At the ML-HSE06 level, a lithium-for-zinc substitution (Li_Zn) in SmZnPO (P4/nmm) (remark: further charges may be stable; 4f levels left out) shows a transition level below conduction band (0/-1) of 1.8 eV.
According to ML-r²SCAN+rVV10, Ca4P2S (I-42d) has an elastic constant (C12) of 24 GPa.
At the ML-r²SCAN+rVV10 shifted to the HSE06 gap level, RbReO2F4 (P-421m) shows a refractive index at long wavelengths of 1.7.
According to ML-r2SCAN, N52Ni48 glass (remark: a learned potential made the glass) has a mean coordination of 7.
At the ML-r2SCAN level, Ir3Co4Sc (I4/mmm) shows a states at the Fermi level of 0.71 per eV per atom.
According to ML-r²SCAN+rVV10, La2NiZn (R3m) has a plasmonic quality −ε1/ε2 at 633 nm of 0.4.
At the ML-r2SCAN level, TiAlSi (Fdd2) shows a cohesive energy of 4.8 eV/atom.
At the ML-PBEsol level, Sc10Mg3P3 (P-62m) shows a volume of 21 Å³/atom.
According to ML-r²SCAN and r²SCAN+rVV10, Sr4OCl6 (P63mc) has a highest polar longitudinal frequency of 424 cm-1.
At the ML-r2SCAN level, Hf2Ir9Zn (P4/mmm) shows a mean interband ε2 from 800 to 2500 nm of 55.
At the ML-r²SCAN+U level, Ba2ThO4 (I4/mmm) shows an estimated least direct gap of 3.7 eV.
According to ML-r²SCAN+rVV10, GeOF2 (P21) has a distance to the next conduction band of 1.9 eV.